Approximate values: calculated results with some random noise added.

The approximate HSE06 + spin-orbit coupling functional places the conduction-band edge of Al0.1875Ga0.8125As0.875P0.125 above that of AlAs for the interface of aluminum arsenide with Al0.1875Ga0.8125As0.875P0.125 (substrate: GaAs(110)) at 0.10 eV.
For Ge/Zn0.3125Cd0.6875S on Ge(110) (remark: this method failed a lab check: barrier for electrons), approximate HSE06 + spin-orbit coupling gives the conduction-band edge of Zn0.3125Cd0.6875S above that of Ge as -0.28 eV.
The approximate dielectric-dependent hybrid + spin-orbit coupling conduction-band edge of Sr0.5Pb0.5SnO3 above that of LaAl0.5Lu0.5O3 for LaAl0.5Lu0.5O3/Sr0.5Pb0.5SnO3 on LaAl0.5Lu0.5O3(001) (remark: this method failed a lab check: barrier for electrons) is about -2.59 eV.
For the conduction-band edge of In0.4375Al0.5625P above that of GaAs0.5625P0.4375 for GaAs0.5625P0.4375/In0.4375Al0.5625P on AlAs0.5P0.5(110), the approximate HSE06 + spin-orbit coupling value is about -0.2 eV.
The entry for the interface of AlAs1−xSbx (x = 0.8125) with AlxGa1−xSb (x = 0.1875) (substrate: InAs(001)) records the approximate HSE06 + spin-orbit coupling conduction-band edge of Al0.1875Ga0.8125Sb above that of AlAs0.1875Sb0.8125 as about -0.07 eV.
If approximate HSE06 + spin-orbit coupling is used for the interface of GaAs1−xPx (x = 0.5) with AlxGa1−xAs (x = 0.625) (substrate: GaAs(001)), the resulting conduction-band edge of Al0.625Ga0.375As above that of GaAs0.5P0.5 is about -0.04 eV.
The approximate HSE06 + spin-orbit coupling conduction-band edge of ZnSe above that of Zn0.875Mg0.125Se for Zn0.875Mg0.125Se/ZnSe on GaAs(110) is 0.1 eV.
In the case of the interface of InxGa1−xP (x = 0.375) with In0.125Ga0.875As0.4375P0.5625 (substrate: In0.375Ga0.625P(001)), the conduction-band edge of In0.125Ga0.875As0.4375P0.5625 above that of In0.375Ga0.625P from approximate HSE06 + spin-orbit coupling is about -0.3 eV.
The approximate dielectric-dependent hybrid + spin-orbit coupling result for the conduction-band edge of KTa0.25Nb0.75O3 above that of PbHf0.25Sn0.75O3 of the interface of PbHfxSn1−xO3 (x = 0.25) with KTaxNb1−xO3 (x = 0.25) (substrate: KTa0.25Nb0.75O3(001)) (remark: this method failed a lab check: barrier for electrons) is about -0.86 eV.
Going by approximate dielectric-dependent hybrid + spin-orbit coupling, the conduction-band edge of β-Ga2O3 above that of β-Al0.25In0.25Ga1.5O3 for the interface of β-Al0.25In0.25Ga1.5O3 with β-Ga2O3 (substrate: β-Ga2O3(001)) should be about -0.13 eV.
With the approximate HSE06 + spin-orbit coupling functional, the conduction-band edge of InP above that of InAs0.4375P0.5625 for the interface of InAs1−xPx (x = 0.5625) with indium phosphide (substrate: InP(110)) works out to -0.02 eV.
Modelling the interface of lanthanum scandate with potassium tantalate (substrate: BiSc0.75Lu0.25O3(001)) (remark: this method failed a lab check: barrier for electrons) with approximate dielectric-dependent hybrid + spin-orbit coupling, one finds that the conduction-band edge of KTaO3 above that of LaScO3 is about -2.8 eV.
The short answer is that the approximate HSE06 + spin-orbit coupling conduction-band edge of AlAs above that of Si0.125Ge0.875 for the interface of Si1−xGex (x = 0.875) with aluminum arsenide (substrate: Ge(110)) (remark: this method failed a lab check: barrier for electrons) is -0.12 eV.
Q: What is the approximate HSE06 + spin-orbit coupling conduction-band edge of GaAs0.25Sb0.75 above that of GaP0.1875Sb0.8125 for the interface of GaP1−xSbx (x = 0.8125) with GaAs1−xSbx (x = 0.75) (substrate: InAs(001))? A: -0.11 eV.
